Estimates, from a fitted model

Columns: ML-estimated lattice constant a [angstroms]; ML-estimated thermal conductivity [W/m·K]; ML-estimated Debye characteristic temperature [K]; ML-estimated melting temperature [K]
F-43m Na6AsBrO5 = 9.34, 2.06, 355, 1235
Cs8Tl10V intermetallic (P4/nnc, no. 126) = 10.57, 0.472, 95.6, 708
yttrium scandium hydride YSc3H6 (R32, no. 155) = 6.111, 27.0, 576, 1408
KRh4Sb10Ge2 (Im-3, no. 204) = 9.76, 2.24, 255, 1140
dysprosium lead selenide Dy2Pb2Se7 (Fd-3m, no. 227) = 8.76, 0.66, 186, 1326
cesium iridium bromide Cs2IrBr6 (Fm-3m, no. 225) = 10.70, 0.57, 106, 777
TiGa8Ir4 intermetallic (I4/mmm, no. 139) = 7.06, 9.4, 298, 1483
INa5O16Sc4Si4 (I-4, no. 82) = 9.19, 2.38, 487, 1684